Machine-learning estimates for possibly hypothetical materials (not first-principles results).

When Mg2CoSbO6 (No. 2) (at 300 kelvin) is calculated with ML-r²SCAN+U, the lattice thermal diffusivity is 3.46 mm²/s.
When the gallium iridium oxide GaIrO3 (No. 161) (at 300 kelvin) is calculated with ML-r²SCAN+U, the lattice thermal diffusivity is 6.7 mm²/s.
When the potassium plutonium zirconium selenide K2Pu2ZrSe6 (No. 12) (at 300 kelvin) is calculated with ML-r²SCAN+rVV10, the lattice thermal diffusivity is 1.25 mm²/s.
We ran ML-r²SCAN+rVV10 on CoSbSe4 (No. 12) (at 300 kelvin) and found that its lattice thermal diffusivity is 8.4 mm²/s.
When YTaO4 (C2/c) (at 300 K) is calculated with ML-r2SCAN, the lattice thermal diffusivity is 2.27 mm²/s.
When Al3BP4 (No. 215) (at 300 kelvin) is calculated with ML-r2SCAN, the lattice thermal diffusivity is 34.9 mm²/s.
We ran ML-r²SCAN+rVV10 on the sodium iridium chloride NaIrCl6 (No. 5) (at 300 kelvin) and found that its lattice thermal diffusivity is 0.52 mm²/s.
When Nd2ScO3N (I4mm) (at 300 K) is calculated with ML-r2SCAN, the lattice thermal diffusivity is 2.13 mm²/s.